Estimated by a model fitted to DFT

MoP₂ (010) [Cmc2₁] covered by TiRe (100) [Pm3̄m] was studied in ML-estimated r²SCAN+rVV10, where its ideal work of separation (W_sep) equals 4.7 J m-2.
Within ML-estimated r²SCAN+rVV10, the corundum-type Ga₂O₃ (0001)/K (110) interface (remark: this method failed a lab check: a work of adhesion's change between two substrates) is found to have a separation work of 1.4 J m-2.
NiSb₂ (110) [Pnnm] covered by AlTi₄N₃ (0001) [P6₃/mmc] was studied in ML-estimated r²SCAN+rVV10, where its ideal work of separation (W_sep) equals 4 J m-2.
Within ML-estimated r²SCAN+rVV10, ZrO₂ (100) [Pca2₁] covered by SrSb₂O₆ (101̄2) [P3̄1m] is found to have an ideal work of separation (W_sep) of 1.6 J m-2.
Cr₅B₃ (001) [I4/mcm] covered by Er (101̄0) [P6₃/mmc] was studied in ML-estimated r²SCAN+rVV10, where its ideal work of separation (W_sep) equals 4.1 J m-2.
ErAs (100) [Fm3̄m] covered by CoPt (101) [P4/mmm] was studied in ML-estimated r²SCAN+rVV10, where its ideal work of separation (W_sep) equals 2.4 J m-2.
Ac (100) [Fm3̄m] covered by Ni₂B (211) [I4/mcm] was studied in ML-estimated r²SCAN+rVV10, where its ideal work of separation (W_sep) equals 3.2 J m-2.
Within ML-estimated r²SCAN+rVV10, Fd-3m PrPt2(111) on Pa-3 PdSb2(111) is found to have an ideal work of separation (W_sep) of 2.8 J m-2.
Within ML-estimated r²SCAN+rVV10, ScAuSn (110) [F4̄3m] covered by Ta₄N₅ (100) [I4/m] (remark: this method failed a lab check: work of separation) is found to have an ideal work of separation (W_sep) of 2.2 J m-2.
BP (110) [F4̄3m] covered by TbHg (110) [Pm3̄m] was studied in ML-estimated r²SCAN+rVV10 (remark: this method failed a lab check: work of separation), where its ideal work of separation (W_sep) equals 2.4 J m-2.
the AlN (112̄0)/Sr (111) interface was studied in ML-estimated r²SCAN+rVV10 (remark: this method failed its lab check), where its separation work equals 1.4 J m-2.
Hf₂Te (100) [C2/m] covered by BaNbO₃ (100) [Pm3̄m] was studied in ML-estimated r²SCAN+rVV10, where its ideal work of separation (W_sep) equals 1.5 J m-2.
Within ML-estimated r²SCAN+rVV10, KLuS₂ (101̄4) [R3̄m] covered by RbErS₂ (101̄4) [R3̄m] is found to have an ideal work of separation (W_sep) of 1.1 J m-2.
Within ML-estimated r²SCAN+rVV10, MoB (001) [I4₁/amd] covered by Ni₃C (101̄4) [R3̄c] is found to have an ideal work of separation (W_sep) of 4.6 J m-2.
Within ML-estimated r²SCAN+rVV10, NaInS₂ (101̄4) [R3̄m] covered by Ba₂NF (101̄4) [R3̄m] is found to have an ideal work of separation (W_sep) of 1 J m-2.
I41/amd Mo2N(001) on R-3m KPrO2(0001) was studied in ML-estimated r²SCAN+rVV10 (remark: this method failed a lab check: work of separation), where its ideal work of separation (W_sep) equals 0.5 J m-2.
Within ML-estimated r²SCAN+rVV10, Cmcm Zr3AlN(001) on Im-3m Na(111) is found to have an ideal work of separation (W_sep) of 1.1 J m-2.
Within ML-estimated r²SCAN+rVV10, P63/mmc PtSb(10-11) on P4/nmm Bi2OS2(001) (remark: this method failed a lab check: work of separation) is found to have an ideal work of separation (W_sep) of 0.7 J m-2.
P63/mmc V2GaC(0001) on Im-3m Mo(110) was studied in ML-estimated r²SCAN+rVV10, where its ideal work of separation (W_sep) equals 5.8 J m-2.
Within ML-estimated r²SCAN+rVV10, RbLaS₂ (0001) [R3̄m] covered by KInTe₂ (100) [I4/mcm] is found to have an ideal work of separation (W_sep) of 0.2 J m-2.
Within ML-estimated r²SCAN+rVV10, the C54-type TiSi₂ (010)/Li (110) interface (remark: this method has passed no lab check, and failed one on pairs that react) is found to have a separation work of 1.8 J m-2.
RbLuS₂ (101̄4) [R3̄m] covered by Ho (0001) [P6₃/mmc] was studied in ML-estimated r²SCAN+rVV10 (remark: this method failed a lab check: work of separation), where its ideal work of separation (W_sep) equals 1.1 J m-2.
Ag₂ZnSnS₄ (103) [I4̄2m] covered by AlAs (110) [F4̄3m] was studied in ML-estimated r²SCAN+rVV10, where its ideal work of separation (W_sep) equals 1.1 J m-2.
F-43m ScPtSb(110) on Fd-3m La2Hf2O7(110) was studied in ML-estimated r²SCAN+rVV10, where its ideal work of separation (W_sep) equals 0.9 J m-2.